Surrogate-model predictions

ML-predicted r2SCAN+rVV10 run on NiSb(10-11) [P63/mmc] covered by ZrMo2(100) [Fd-3m] finished: work of separation = 3.65 J/m^2
ML-predicted r2SCAN+rVV10 run on SrTiO3(110) [Pm-3m] covered by PbS(100) [Fm-3m] finished: work of separation = 0.68 J/m^2
ML-predicted r2SCAN+rVV10 run on Fm-3m Fe3Si(100) on Cmce KO(111) (remark: this method failed a lab check: work of separation) finished: work of separation = 0.42 J/m^2
ML-predicted r2SCAN+rVV10 run on Pt5Se4(001) [P21/c] covered by Li(100) [Im-3m] finished: work of separation = 2.6 J/m^2
ML-predicted r2SCAN+rVV10 run on Pd2Ge(10-10) [P-62m] covered by HfB2(11-20) [P6/mmm] finished: work of separation = 3.38 J/m^2
ML-predicted r2SCAN+rVV10 run on Hf3Te2(001) [I4/mmm] covered by Rh(111) [Fm-3m] finished: work of separation = 1.56 J/m^2
ML-predicted r2SCAN+rVV10 run on GaAs(111)B [F-43m] covered by Zr5Ge3(0001) [P63/mcm] (remark: this method failed a lab check: work of separation) finished: work of separation = 2.59 J/m^2
ML-predicted r2SCAN+rVV10 run on La2O3(01-11) [P-3m1] covered by Nb3Ge(100) [Pm-3n] (remark: this method failed a lab check: work of separation) finished: work of separation = 1.6 J/m^2
ML-predicted r2SCAN+rVV10 run on Im-3m K(110) on Fm-3m LuS(100) finished: work of separation = 0.35 J/m^2
ML-predicted r2SCAN+rVV10 run on Co(0001) [P63/mmc] covered by Ta2C(0001) [P-3m1] finished: work of separation = 5.29 J/m^2
ML-predicted r2SCAN+rVV10 run on MgMoN2(10-12) [P63/mmc] covered by Ba2BiSbO6(01-12) [R-3] finished: work of separation = 0.89 J/m^2
ML-predicted r2SCAN+rVV10 run on Mg(10-10) [P63/mmc] covered by Mo3B2(100) [P4/mbm] finished: work of separation = 2.8 J/m^2